Rough figures, taken from calculations and perturbed at random.

System: P-421c Pd4S(100) on Pnma Ba3GeO(010) (remark: this method failed a lab check: a barrier's change between two metals on one substrate); functional: approximate r²SCAN+rVV10 with HSE06 band edges; p-type Schottky barrier: -0.1 eV.
With the approximate r²SCAN with HSE06 band edges functional, the p-type Schottky barrier for the Cd2SeTe (110)–AuAl2 interface (remark: this method failed a lab check: a barrier's change between two contacts on one III–V crystal; this method failed a lab check: a barrier's change between two nitrides or other such compounds on Si or Ge) works out to about 1.49 eV.
Modelling the BP (110)–V2B3 interface (remark: this method failed its lab check) with approximate r²SCAN with HSE06 band edges, one finds that the p-type Schottky barrier is 0.4 eV.
Checked the approximate r²SCAN with HSE06 band edges p-type Schottky barrier for MoIr on c-BN(001) (remark: this method failed its lab check) and got 1.85 eV.
For a PaIr3 (110)/InGaAs2 (100) [zincblende (110)] Schottky contact (remark: this method failed a lab check: a barrier's change between two metals on one substrate), we find the approximate r²SCAN+rVV10 with HSE06 band edges p-type Schottky barrier to be 0.71 eV.
Note that the approximate r²SCAN with HSE06 band edges p-type Schottky barrier for the c-BN (001)–WB2 interface (remark: this method failed its lab check) is about 3.84 eV.
The approximate r²SCAN+rVV10 with HSE06 band edges value of the p-type Schottky barrier for an AuSn (0001)/Si2N2O (100) Schottky contact (remark: this method failed a lab check: a barrier's change between two metals on one substrate) is 2.2 eV.
Q: What is the approximate r²SCAN with HSE06 band edges p-type Schottky barrier for the 4H-SiC (000-1)–VNi2 interface (remark: this method failed its lab check)? A: about 1.93 eV.
The approximate r²SCAN+rVV10 with HSE06 band edges prediction for the p-type Schottky barrier of a Pt6Si5 (001)/LuVO4 (100) Schottky contact (remark: this method failed a lab check: a barrier's change between two metals on one substrate) is about 4.03 eV.
The predicted p-type Schottky barrier for the 3C-SiC (001)–PtGe interface (remark: this method failed its lab check), using approximate r²SCAN with HSE06 band edges, is about 1.4 eV.
Approximate r²SCAN with hybrid band edges | a-Mg0.7Y0.3O1.15 in contact with 4H-SiC (remark: a learned potential made the glass) | hole barrier height | 3.00 eV
Note on a film of crystalline W3AlC4 on a-HfSiO4, with 2 interfacial O atoms per nm² (remark: a learned potential made the glass; doubtful): p-type Schottky barrier with approximate r²SCAN with HSE06 band edges is about 4.36 eV.
Q: What is the approximate r²SCAN with hybrid band edges hole barrier height for a-Al2Be2O5 in contact with single-layer MoS2 (remark: a learned potential made the glass; this method failed its lab check)? A: 2.7 eV.
